BaSiTi (space group I4/mmm), neutral vacant Ba site, Ba-rich chemical potentials by ML-r2SCAN meta-GGA => E_form 2.3 eV
ordered Ge0.125Si0.875O2 (space group P3121) by ML-HSE06 hybrid DFT => optical permittivity ε_opt 2.4
CrNbNi2O6 (space group P21/c), 300 K by ML-r2SCAN meta-GGA => lattice thermal conductivity without isotope scattering 6 W/(m K)
Cl8Na3Ta (space group I4/mmm) by ML-HSE06 hybrid DFT => predicted energy gap 3.3 eV
FrRbSe2 (space group P-62m) by ML-DD-r2SCANH with spin-orbit coupling => predicted energy gap 3.1 eV
BaDy2Te4(210) slab (space group Pnma), from the bulk band edges by ML-r2SCAN meta-GGA (remark: 4f levels left out) => IP 4.9 eV
NiSi2Zn2 (space group P-3m1) by ML-DFT (PBEsol) => formation enthalpy -0.1 eV/atom
Be3Br3PS2Si (space group I212121) by ML-r2SCAN+rVV10 => bulk modulus K 44 GPa
CuLaO2SSr (space group Cmcm) by ML-r2SCAN+rVV10 => G 35 GPa
CdGa4Hg3Se4O4 (space group P1), (100) surface by ML-r2SCAN meta-GGA => IP 5.8 eV
Bi2O7Sr2 (space group Imma), vanadium on the Bi site by ML-r2SCAN with HSE06 band edges (remark: further charges may be stable) => (1+/0) defect level above the top of the valence band 0.9 eV
Nb0.85Ti0.15O2.43 glass by ML-r2SCAN meta-GGA (remark: a learned potential made the glass) => static dielectric constant ε0 25
amorphous P15Se63As22 by ML-r2SCAN+rVV10 (remark: a learned potential made the glass) => density 4.1 g/cc
amorphous C54B41H5 at 3.063 g/cm³ by ML-r2SCAN meta-GGA (remark: a learned potential made the glass) => static dielectric constant ε0 14
yttrium silicon aluminum oxynitride glass (Si/(Y+Si+Al) = 0.4, Al/(Y+Si+Al) = 0.1, N/(N+O) = 0.27) by ML-r2SCAN meta-GGA (remark: a learned potential made the glass) => ΔEf -2.9 eV/atom
La3Ni13Pd7(201) slab (space group P4/mbm) by ML-r2SCAN meta-GGA => electron work function 3.8 eV
amorphous Zr49Hf31Sr20 oxide by ML-r2SCAN with HSE06's shift (remark: a learned potential made the glass; this method failed a lab check) => predicted E_Tauc 5.3 eV
Au2Ga2TeSe3 (space group C2) by ML-r2SCAN meta-GGA => static relative permittivity 12
stannite-type CdCu2GeTe4, vacant Cu site by ML-HSE06 hybrid DFT (remark: further charges may be stable) => (0/1−) defect level above the top of the valence band 0.0 eV
cubic SrPd2(100)/trigonal TiS2(0001) interface by ML-r2SCAN+rVV10 with HSE06 band edges (remark: this method failed a lab check) => Schottky barrier Φn 0.2 eV
FO3SnTa(100) slab (space group P21/c) by ML-r2SCAN meta-GGA => IP 6.2 eV
CsYSnCl6 (space group R-3) by ML-r2SCAN+rVV10 => electron band mass 2.7 m_0
ZnF2(110)–RuAl(110) interface by ML-r2SCAN+rVV10 (remark: this method failed a lab check) => W_sep 0.8 J m⁻²
Cd3Se2Te (space group Cc), neutral vacant Cd site, Cd-rich chemical potentials by ML-r2SCAN+rVV10 => E_form 3.2 eV
Al2SiO5(101)–Ta(110) interface by ML-r2SCAN+rVV10 with HSE06 band edges => Schottky barrier Φn 2.5 eV
Co5Fe12Y2 (space group R-3m) by ML-r2SCAN meta-GGA => bulk modulus K 142 GPa
ordered Al0.5In0.5 (space group P63/mmc) by ML-r2SCAN meta-GGA => electron-phonon resistivity at 300 K 7 μΩ cm
Sb-Si-S glass (20 at.% Si and 20 at.% S, balance Sb) by ML-HSE06 hybrid DFT (remark: a learned potential made the glass) => predicted E_gap (excl. tail states) 1.4 eV
AgHgK3Sb2 (space group Pmmn) by ML-GW (G0W0 from r2SCAN) => predicted energy gap 1.6 eV
Cs2O9S14Te2U3Y6 (space group P6mm) by ML-r2SCAN meta-GGA => optical permittivity ε_opt 5.5
Pt7Zn (space group Fm-3m), Pt vacancy (Va(Pt)) diffusion, path: the easiest by ML-r2SCAN on a learned potential's paths => migration barrier 1.4 eV
Cu23O12 (space group P-1) by ML-r2SCAN meta-GGA => formation enthalpy -0.5 eV/atom